Rough figures, taken from calculations and perturbed at random

approximate r²SCAN run on tetragonal tin monoxide, vanadium interstitial migration, triply positive (remark: The search reached its limit of time before it had tried every likely hop, so a lower path is likelier than usual; r2SCAN's barrier changed by +0.93 eV from the smaller supercell to the larger, so it may not be converged in the cell's size; The lowest form's or the saddle's largest moves, in the smaller cell and then in HSE06, add up to over 0.8 Å, so HSE06's value is less sure) finished: migration energy in the (0 0 1) plane = 1.98 eV